# Values estimated by a neural network for possibly hypothetical materials

With ML-r²SCAN shifted to the HSE06 gap, we obtain for hexagonal GeSbO3 in P63mc, no. 186 an ideal PCE at 0.5 μm absorber thickness (direct transitions only) of 2 %.
Calculations on monoclinic Gd2(BO3)F3 in P21/c, no. 14 with ML-r²SCAN shifted to the HSE06 gap yield an ideal PCE at 0.5 μm absorber thickness (direct transitions only) of 0 %.
Calculations on tetragonal LuAu(CO3)2 in I41md, no. 109 with ML-r²SCAN shifted to the HSE06 gap yield an ideal PCE at 0.5 μm absorber thickness (direct transitions only) of 0 %.
With ML-r²SCAN+rVV10 shifted to the HSE06 gap, we obtain for monoclinic Sb2CNdH3F14 in P21/m, no. 11 an ideal PCE at 0.5 μm absorber thickness (direct transitions only) of 0 %.
With ML-r²SCAN+rVV10 shifted to the HSE06 gap, we obtain for triclinic Rb3LiCe2Te6 in P-1, no. 2 an ideal PCE at 0.5 μm absorber thickness (direct transitions only) of 29 %.
Calculations on orthorhombic Tl5NbO4F2 in Amm2, no. 38 with ML-r²SCAN shifted to the HSE06 gap yield an ideal PCE at 0.5 μm absorber thickness (direct transitions only) of 1 %.
Calculations on SrMo2O4(AsO4)2 in P21/c with ML-r²SCAN shifted to the HSE06 gap yield an ideal PCE at 0.5 μm absorber thickness (direct transitions only) of 0 %.
Calculations on SrLa2SbRhO9 in Pc with ML-r²SCAN shifted to the HSE06 gap yield an ideal PCE at 0.5 μm absorber thickness (direct transitions only) of 26 %.
With ML-r²SCAN shifted to the HSE06 gap, we obtain for tetragonal Sc3MoN5 in I4/mcm, no. 140 an ideal PCE at 0.5 μm absorber thickness (direct transitions only) of 17 %.
Calculations on FrF in Fm-3m with ML-r²SCAN shifted to the HSE06 gap yield an ideal PCE at 0.5 μm absorber thickness (direct transitions only) of 0 %.
With ML-r²SCAN+rVV10 shifted to the HSE06 gap, we obtain for trigonal Pb2CdI6 in P-31m, no. 162 an ideal PCE at 0.5 μm absorber thickness (direct transitions only) of 2 %.
With ML-r²SCAN+rVV10 shifted to the HSE06 gap, we obtain for triclinic Sr2ScS4 in P1, no. 1 an ideal PCE at 0.5 μm absorber thickness (direct transitions only) of 8 %.
Calculations on C6H2Cl3NO2 in P-1 with ML-r²SCAN+rVV10 shifted to the HSE06 gap yield an ideal PCE at 0.5 μm absorber thickness (direct transitions only) of 1 %.
With ML-r²SCAN shifted to the HSE06 gap, we obtain for CaLaCoRuO6 in P21 an ideal PCE at 0.5 μm absorber thickness (direct transitions only) of 15 %.
With ML-r²SCAN+rVV10 shifted to the HSE06 gap, we obtain for monoclinic RbSnBr2F in P21/m, no. 11 an ideal PCE at 0.5 μm absorber thickness (direct transitions only) of 0 %.
Calculations on hexagonal Mg3BeTe4 in P63mc, no. 186 with ML-r²SCAN shifted to the HSE06 gap with spin–orbit coupling yield an ideal PCE at 0.5 μm absorber thickness (direct transitions only) of 3 %.
With ML-r²SCAN+rVV10 shifted to the HSE06 gap, we obtain for monoclinic Cs4In4SiBr6Cl6 in P21/c, no. 14 an ideal PCE at 0.5 μm absorber thickness (direct transitions only) of 3 %.
Calculations on monoclinic LiKAgBr3 in P21/m, no. 11 with ML-r²SCAN+rVV10 shifted to the HSE06 gap yield an ideal PCE at 0.5 μm absorber thickness (direct transitions only) of 0 %.
Calculations on orthorhombic SrCeO3 with ML-r²SCAN shifted to the HSE06 gap yield an ideal PCE at 0.5 μm absorber thickness (direct transitions only) of 0 %.
Calculations on monoclinic Cu2PO3(AsO4) in Cm, no. 8 with ML-r²SCAN shifted to the HSE06 gap yield an ideal PCE at 0.5 μm absorber thickness (direct transitions only) of 0 %.
With ML-r²SCAN+rVV10 shifted to the HSE06 gap, we obtain for Ba2O(OH)Br in R3m an ideal PCE at 0.5 μm absorber thickness (direct transitions only) of 0 %.
With ML-r²SCAN+rVV10 shifted to the HSE06 gap, we obtain for ScAl3Te6 in P-31c an ideal PCE at 0.5 μm absorber thickness (direct transitions only) of 18 %.
Calculations on orthorhombic Li2UO4 in Pbca, no. 61 with ML-r²SCAN shifted to the HSE06 gap with spin–orbit coupling yield an ideal PCE at 0.5 μm absorber thickness (direct transitions only) of 0 %.
Calculations on KNaCeBr6 in P1 with ML-r²SCAN+rVV10 shifted to the HSE06 gap yield an ideal PCE at 0.5 μm absorber thickness (direct transitions only) of 10 %.
With ML-r²SCAN shifted to the HSE06 gap, we obtain for monoclinic TlCuInO4 in C2/c, no. 15 an ideal PCE at 0.5 μm absorber thickness (direct transitions only) of 18 %.
With ML-r²SCAN shifted to the HSE06 gap, we obtain for orthorhombic K3La(BO3)2 in Pnnm, no. 58 an ideal PCE at 0.5 μm absorber thickness (direct transitions only) of 0 %.
Calculations on tetragonal K6Fe2O5 in P42/mnm, no. 136 with ML-r²SCAN+U shifted to the HSE06 gap yield an ideal PCE at 0.5 μm absorber thickness (direct transitions only) of 4 %.
With ML-r²SCAN shifted to the HSE06 gap, we obtain for cubic NaIn5Se8 in F-43m, no. 216 an ideal PCE at 0.5 μm absorber thickness (direct transitions only) of 16 %.
With ML-r²SCAN shifted to the HSE06 gap, we obtain for CaGeAs2 in I-42d an ideal PCE at 0.5 μm absorber thickness (direct transitions only) of 16 %.
With ML-r²SCAN+U shifted to the HSE06 gap, we obtain for monoclinic Sc4Ag4Sn3WO24 in P21, no. 4 an ideal PCE at 0.5 μm absorber thickness (direct transitions only) of 17 %.
Calculations on monoclinic CuTi(VO4)2 in P21/m, no. 11 with ML-r²SCAN shifted to the HSE06 gap yield an ideal PCE at 0.5 μm absorber thickness (direct transitions only) of 1 %.
Calculations on Ra2TeS4 in P21/m with ML-r²SCAN+rVV10 shifted to the HSE06 gap yield an ideal PCE at 0.5 μm absorber thickness (direct transitions only) of 14 %.